{"formula": "Sr10Ca", "sg": "C2/m", "xc": "ML-r2SCAN", "plasma frequency [eV]": 2.15}
{"formula": "Re3FeIr2", "sg": "P-6m2", "xc": "ML-r2SCAN", "plasma frequency [eV]": 4.00}
{"formula": "Ni3RuGa4", "sg": "Pca2_1, no. 29", "xc": "ML-r2SCAN", "plasma frequency [eV]": 3.84}
{"formula": "Ta2RhSi", "sg": "Ama2, no. 40", "xc": "ML-r2SCAN", "plasma frequency [eV]": 3.13}
{"formula": "Y3Pd4Zn2", "sg": "Immm, no. 71", "xc": "ML-r2SCAN", "plasma frequency [eV]": 4.06}
{"formula": "Sc8CS3", "sg": "R-3m", "xc": "ML-r2SCAN", "Drude plasma frequency calculated with r2SCAN [eV]": 2.29}
{"formula": "Cu3Co3Se8", "sg": "R-3m, no. 166", "xc": "ML-r2SCAN", "plasma frequency [eV]": 2.58}
{"formula": "Hf2Ge2TeSe", "sg": "P4mm", "xc": "ML-r2SCAN+rVV10", "plasma frequency [eV]": 3.07}
{"formula": "CaHf3Sn2P8", "sg": "Pbcn, no. 60", "xc": "ML-r2SCAN+rVV10", "plasma frequency [eV]": 2.56}
{"formula": "MnInSn2Te2", "sg": "Cm, no. 8", "xc": "ML-r2SCAN+rVV10", "plasma frequency [eV]": 1.42}
{"formula": "Sm3GaO2", "sg": "I4/mmm, no. 139", "xc": "ML-r2SCAN", "plasma frequency [eV]": 2.66}
{"formula": "Co3Ir9Pd2Pt6", "sg": "I4/mmm", "xc": "ML-r2SCAN", "plasma frequency [eV]": 4.55}
{"formula": "BaYPt4", "sg": "R-3m, no. 166", "xc": "ML-r2SCAN", "plasma frequency [eV]": 3.46}
{"formula": "Ta3WB4", "sg": "Pm, no. 6", "xc": "ML-r2SCAN", "plasma frequency [eV]": 5.20}
{"formula": "TiMnRh6", "sg": "P4/mmm, no. 123", "xc": "ML-r2SCAN", "plasma frequency [eV]": 4.48}
{"formula": "MoCr2Ga", "sg": "Ama2, no. 40", "xc": "ML-r2SCAN", "plasma frequency [eV]": 2.72}
{"formula": "ordered Ba0.75Sr0.25Si3", "sg": "Pmm2, no. 25", "xc": "ML-r2SCAN", "plasma frequency [eV]": 4.25}
{"formula": "Y2Al9Co5PdRu5", "sg": "I4/mmm", "xc": "ML-r2SCAN", "plasma frequency [eV]": 3.02}
{"formula": "RhPt2Au", "sg": "P4/mmm, no. 123", "xc": "ML-r2SCAN", "plasma frequency [eV]": 6.40}
{"formula": "SrPdAu2", "sg": "R-3m, no. 166", "xc": "ML-r2SCAN", "plasma frequency [eV]": 4.30}
{"formula": "BaSrHfSiSnGe", "sg": "R3m, no. 160", "xc": "ML-r2SCAN", "plasma frequency [eV]": 1.96}
{"formula": "MgRh2Ga3", "sg": "Cmmm, no. 65", "xc": "ML-r2SCAN", "plasma frequency [eV]": 5.45}
{"formula": "Sr8CrZn3O16", "sg": "I-42m, no. 121", "xc": "ML-r2SCAN", "plasma frequency [eV]": 1.11}
{"formula": "Nb2MnHg5", "sg": "Pbam, no. 55", "xc": "ML-r2SCAN", "plasma frequency [eV]": 3.15}
{"formula": "Y6VFe3Si12", "sg": "Cmcm, no. 63", "xc": "ML-r2SCAN, from the Fermi surface", "average plasma frequency [eV]": 1.81}
{"formula": "NdPt4Ge12", "sg": "Im-3", "xc": "ML-r2SCAN", "plasma frequency [eV]": 3.69}
{"formula": "TaFeNiAg", "sg": "Pmmm, no. 47", "xc": "ML-r2SCAN", "plasma frequency [eV]": 3.07}
{"formula": "Ti2Pd4Zn3", "sg": "C2/m, no. 12", "xc": "ML-r2SCAN", "plasma frequency [eV]": 2.89}
{"formula": "Hf8In3Ga4Ag3N6", "sg": "P3m1, no. 156", "xc": "ML-r2SCAN", "plasma frequency [eV]": 3.62}
{"formula": "La6RhIn2", "sg": "P2_1/c, no. 14", "xc": "ML-r2SCAN", "plasma frequency [eV]": 1.55}
{"formula": "Pd9GaZr2", "sg": "P4/mmm, no. 123", "xc": "ML-r2SCAN", "plasma frequency [eV]": 3.13}
{"formula": "Mo2Rh3Zn", "sg": "P4/mmm", "xc": "ML-r2SCAN", "plasma frequency [eV]": 6.39}